# Values estimated by a neural network for materials that may not exist (not simulated directly)

Calculations on a Se vacancy (VSe) in MoSeS (P-3m1, no. 164) with ML-DD-RSH-CAM (remark: further charges may be stable) yield an E_CBM - E(0/-1) of 0.45 eV.
With ML-DFT (r2SCAN), we obtain for CrB4 (P4/mbm) an E_coh (SOC) of 5.83 eV per atom.
Calculations on Cs2AuH2 (R-3m, no. 166) with ML-DFT (r2SCAN) yield an E_form (SOC) of -0.21 eV per atom.
With ML-r2SCAN+rVV10, we obtain for Tl(0001) on Ni2Si(101) (Co2Si structure) (remark: this method failed a lab check) a work of adhesion (capped at twice the metal surface energy) of 0.92 J m⁻².